{"compound": "β-(Al0.625Ga0.375)2O3–β-Al0.5In0.25Ga1.25O3 heterointerface, (001) orientation, at the in-plane lattice constant of β-Al0.5In0.25Ga1.25O3", "method": "an ML model of a dielectric-dependent hybrid with spin–orbit coupling", "remark": "this method failed a lab check", "valence band step from β-Al0.5In0.25Ga1.25O3 to β-Al1.25Ga0.75O3 [eV]": -0.24}
{"compound": "La0.5Y0.5Al0.75In0.25O3/YScO3 on BiInO3(001)", "method": "an ML model of a dielectric-dependent hybrid with spin–orbit coupling", "remark": "this method failed a lab check", "valence band step from YScO3 to La0.5Y0.5Al0.75In0.25O3 [eV]": -0.19}
{"compound": "β-Al1.25In0.5Ga0.25O3–β-AlIn0.25Ga0.75O3 heterointerface, (001) orientation, at the in-plane lattice constant of β-Al1.5In0.5O3", "method": "an ML model of a dielectric-dependent hybrid with spin–orbit coupling", "remark": "this method failed a lab check", "valence band step from β-AlIn0.25Ga0.75O3 to β-Al1.25In0.5Ga0.25O3 [eV]": 0.02}
{"compound": "Ba0.5Pb0.5HfO3–Ba0.5Pb0.5SnO3 heterointerface, (001) orientation, at the in-plane lattice constant of CaZrO3", "method": "an ML model of a dielectric-dependent hybrid with spin–orbit coupling", "remark": "this method failed a lab check", "valence band step from Ba0.5Pb0.5SnO3 to Ba0.5Pb0.5HfO3 [eV]": 0.57}
{"compound": "β-Al0.5In0.25Ga1.25O3–β-AlGaO3 heterointerface, (−201) orientation, at the in-plane lattice constant of β-AlIn0.25Ga0.75O3", "method": "an ML model of a dielectric-dependent hybrid with spin–orbit coupling", "remark": "this method failed a lab check", "valence band step from β-AlGaO3 to β-Al0.5In0.25Ga1.25O3 [eV]": 0.36}
{"compound": "SrHf0.25Ge0.75O3/NaNbO3 on Sr0.5Pb0.5Hf0.75Sn0.25O3(001)", "method": "an ML model of a dielectric-dependent hybrid with spin–orbit coupling", "remark": "this method failed a lab check", "valence band step from NaNbO3 to SrHf0.25Ge0.75O3 [eV]": -0.06}
{"compound": "β-Al0.75In0.25GaO3–β-(Al0.75Ga0.25)2O3 heterointerface, (001) orientation, at the in-plane lattice constant of β-Al1.25Ga0.75O3", "method": "an ML model of a dielectric-dependent hybrid with spin–orbit coupling", "remark": "this method failed a lab check", "valence band step from β-Al1.5Ga0.5O3 to β-Al0.75In0.25GaO3 [eV]": 0.33}
{"compound": "β-Al0.75In0.25GaO3–β-(Al0.625Ga0.375)2O3 heterointerface, (010) orientation, at the in-plane lattice constant of β-Al1.25In0.5Ga0.25O3", "method": "an ML model of a dielectric-dependent hybrid with spin–orbit coupling", "remark": "this method failed a lab check", "valence band step from β-Al1.25Ga0.75O3 to β-Al0.75In0.25GaO3 [eV]": 0.09}